# Machine-learning estimates for known or invented materials

At the ML-HSE06 with spin–orbit coupling level, GaSb/InAs0.4375P0.5625 on In0.875Al0.125As(001) (remark: this method failed a lab check) shows a valence band offset of GaSb with respect to InAs0.4375P0.5625 of 0.8 eV.
At the ML-HSE06 with spin–orbit coupling level, the junction between AlGaAs (87.5% Al) and SiGe (87.5% Ge) grown on GaAs(110) (remark: this method failed a lab check) shows a valence band offset of Al0.875Ga0.125As with respect to Si0.125Ge0.875 of -1.1 eV.
According to ML-HSE06 with spin–orbit coupling, the junction between InGaAs (18.75% In) and In0.3125Ga0.6875As0.9375P0.0625 grown on InAs0.3125P0.6875(110) (remark: this method failed a lab check) has a valence band offset of In0.1875Ga0.8125As with respect to In0.3125Ga0.6875As0.9375P0.0625 of 0.0 eV.
At the ML-HSE06 with spin–orbit coupling level, In0.9375Ga0.0625P/In0.3125Al0.6875As0.5Sb0.5 on GaAs0.25Sb0.75(001) (remark: this method failed a lab check) shows a valence band offset of In0.9375Ga0.0625P with respect to In0.3125Al0.6875As0.5Sb0.5 of -0.4 eV.
According to ML-HSE06 with spin–orbit coupling, the junction between In0.25Al0.125Ga0.625As and InAlAs (81.25% In) grown on InP(001) (remark: this method failed a lab check) has a valence band offset of In0.25Al0.125Ga0.625As with respect to In0.8125Al0.1875As of 0.0 eV.
According to ML-HSE06 with spin–orbit coupling, the junction between GaAsSb (18.75% Sb) and InAlAs (75% In) grown on In0.8125Al0.1875As(001) (remark: this method failed a lab check) has a valence band offset of GaAs0.8125Sb0.1875 with respect to In0.75Al0.25As of 0.5 eV.
At the ML-HSE06 with spin–orbit coupling level, the junction between AlGaSb (18.75% Al) and In0.0625Al0.5625Ga0.375Sb grown on InP(001) (remark: this method failed a lab check) shows a valence band offset of Al0.1875Ga0.8125Sb with respect to In0.0625Al0.5625Ga0.375Sb of 0.1 eV.
At the ML-HSE06 with spin–orbit coupling level, the junction between CdSTe (25% Te) and ZnSeTe (62.5% Te) grown on InP(001) (remark: this method failed a lab check) shows a valence band offset of CdS0.75Te0.25 with respect to ZnSe0.375Te0.625 of -0.5 eV.